* C2 Se1 Tb3 (space group P-3m1, trigonal): ML-r2SCAN average interband contribution to Im(ε) in the 800–2500 nm range 8.3
* Np1 O8 P2 Rb1 (space group C2/m, monoclinic): ML-r²SCAN+U hole density-of-states effective mass 9.1 m₀
* F3 Li1 Mg1 (space group Pm-3m, cubic): ML-r²SCAN+SOC valence-band spin splitting 0.00 meV
* Y6Sc5Pt12 (space group R3m): ML-r2SCAN bulk resistivity times mean free path along the axis where the product is largest 29.2 ×10⁻¹⁶ Ω m²
* La2Ti2O5Se2 (space group I4/mmm): ML-r2SCAN effective mass of electrons in the (001) plane 0.60 m₀
* Co4 Ir1 Sb3 Sc12 Se15 (space group P4/mmm, tetragonal): ML-r2SCAN average interband contribution to Im(ε) in the 800–2500 nm range 9.3
* Al1 Ga2 La1 Pt1 (space group Imm2, orthorhombic): ML-r2SCAN crystal density 8.40 g/cm³
* C6 Sc1 Ti5 (space group R-3, rhombohedral): ML-r2SCAN electronic DOS at the Fermi energy 0.226 per eV per atom